Surrogate-model predictions

With ML-estimated r2SCAN+rVV10, we obtain for Zr(0001) in contact with Si-terminated CoSi(111) (FeSi type) (remark: this method has passed no lab check, and failed one on pairs that react) a work of separation of 4.7 J/m².

Calculations on Ccce AuSn4(110) on R-3m CdCl2(0001) with ML-estimated r2SCAN+rVV10 (remark: this method failed a lab check: work of separation) yield a work of separation of 0.2 J/m².

With ML-estimated r2SCAN+rVV10, we obtain for NaTl-type LiGa(111) grown on cubic CuCl(100) (remark: this method failed a lab check: work of separation) a work of separation of 1.2 J/m².

With ML-estimated r2SCAN+rVV10, we obtain for cubic Ir3Ge7(100) grown on L12 VRh3(100) a work of separation of 3.9 J/m².

With ML-estimated r2SCAN+rVV10, we obtain for fcc Pt(100) grown on orthorhombic BaPd(010) a work of separation of 2.5 J/m².

With ML-estimated r2SCAN+rVV10, we obtain for V(110) on MgWO4(010) (wolframite structure) (remark: this method failed a lab check: a work of adhesion's change between two substrates) a work of separation of 2.4 J/m².

With ML-estimated r2SCAN+rVV10, we obtain for cubic Li2Se(110) grown on tetragonal SrS2(001) a work of separation of 0.7 J/m².

Calculations on cubic C(111) grown on antifluorite K2S(111) with ML-estimated r2SCAN+rVV10 yield a work of separation of 0.7 J/m².

Calculations on tetragonal Hf3Te2(001) grown on SiO2(001) (P4_12_12) with ML-estimated r2SCAN+rVV10 (remark: this method failed a lab check: work of separation) yield a work of separation of 0.5 J/m².

With ML-estimated r2SCAN+rVV10, we obtain for Mo(110) in contact with TaSi2(11−21) (C40 type) (remark: this method has passed no lab check, and failed one on pairs that react) a work of separation of 4.4 J/m².

Calculations on trigonal Ag2F(10-10) grown on tetragonal AlInP2(001) [zincblende (100)] with ML-estimated r2SCAN+rVV10 (remark: this method failed a lab check: work of separation) yield a work of separation of 1.8 J/m².

Calculations on fluorite-type PtIn2(110) grown on L12 VRh3(110) with ML-estimated r2SCAN+rVV10 yield a work of separation of 3.4 J/m².

Calculations on La(111) in contact with WB(112) (α-MoB type) with ML-estimated r2SCAN+rVV10 (remark: this method has passed no lab check, and failed one on pairs that react) yield a work of separation of 3.2 J/m².

Calculations on fcc Al(111) grown on rock-salt KF(100) with ML-estimated r2SCAN+rVV10 (remark: this method failed a lab check: work of separation) yield a work of separation of 0.3 J/m².

Calculations on I41/amd Mo2N(100) on Cmc21 Ag5SbS4(010) with ML-estimated r2SCAN+rVV10 (remark: this method failed a lab check: work of separation) yield a work of separation of 2.3 J/m².

With ML-estimated r2SCAN+rVV10, we obtain for L21 Co2FeAl(100) grown on rhombohedral Ni3Se2(10-11) a work of separation of 2.4 J/m².

Calculations on I4/m Ti5Se4(110) on Fd-3m Ge(110) with ML-estimated r2SCAN+rVV10 (remark: this method failed a lab check: work of separation) yield a work of separation of 1.1 J/m².

Calculations on R-3m Y2C(0001) on Cmcm BaPd(111) with ML-estimated r2SCAN+rVV10 yield a work of separation of 1.6 J/m².

With ML-estimated r2SCAN+rVV10, we obtain for monoclinic CoGe(001) grown on tetragonal Ba2PbO4(001) (remark: this method failed a lab check: work of separation) a work of separation of 1.8 J/m².

With ML-estimated r2SCAN+rVV10, we obtain for C15 HfMo2(111) grown on B2 TbMg(110) a work of separation of 3.1 J/m².

With ML-estimated r2SCAN+rVV10, we obtain for cubic VN(100) grown on trigonal CaZn2P2(0001) (remark: this method failed a lab check: work of separation) a work of separation of 0.9 J/m².

Calculations on hexagonal CdS(10-10) grown on cubic KZnF3(100) with ML-estimated r2SCAN+rVV10 yield a work of separation of 0.6 J/m².

With ML-estimated r2SCAN+rVV10, we obtain for hexagonal Pm(0001) grown on Heusler Co2MnSn(111) a work of separation of 3.7 J/m².

With ML-estimated r2SCAN+rVV10, we obtain for fluorite CaF2(110) grown on rhombohedral BiI3(01-12) a work of separation of 0.3 J/m².